Machine-learning estimates for possibly hypothetical materials

Cd2SeTe(001) covered by Sn / ML-r²SCAN / specific interfacial energy: 0.3 J/m^2
InP(001) covered by ErS / ML-r²SCAN / specific interfacial energy: 0.1 J/m^2
O-terminated diamond(111) covered by Cr3Ge / ML-r²SCAN / specific interfacial energy: -3.9 J/m^2
GaN(10-10) covered by YIr2 / ML-r²SCAN / specific interfacial energy: 1.2 J/m^2